# Approximate values from a learned model for known or invented materials (not first-principles results)

At the ML-HSE06 with spin–orbit coupling level, In0.1875Al0.0625Ga0.75N/AlN, strained to GaN (0001) (remark: this method failed a lab check) shows a CBM of the second layer relative to the first layer of 1.72 eV.
At the ML-HSE06 with spin–orbit coupling level, HgMgTe (Hg content 12.5%)/ZnCdTe (Zn content 43.75%), strained to GaSb (001) (remark: this method failed a lab check) shows a CBM of the second layer relative to the first layer of -0.34 eV.